Estimates for ideal, clean interfaces

| Compound | Method | Remark | Work of separation [J m-2] |
|---|---|---|---|
| cubic PbTe (100) with a bcc Ta (110) overlayer | surrogate r²SCAN+rVV10 | this method failed a lab check: work of separation | 2.6 |
| WC-type MoP (10-10) with a tetragonal TiAl (110) overlayer | surrogate r²SCAN+rVV10 | - | 3.4 |
| P63mc AlN(10-10) on Pna21 ZnSiN2(100) | surrogate r²SCAN+rVV10 | - | 4.6 |
| scheelite-type CaZnF4 (001) with a 1T-PtTe2 (0001) overlayer | surrogate r²SCAN+rVV10 | this method failed a lab check: work of separation | 0.3 |